# Neural-network predictions for possibly hypothetical materials

Gd6MoO12 in R-3, Mo vacancy, in the growth that favours it most
functional: ML-r2SCAN with HSE06 band edges
remark: further charges may be stable
formation energy at the VBM for charge state 0: 7.48 eV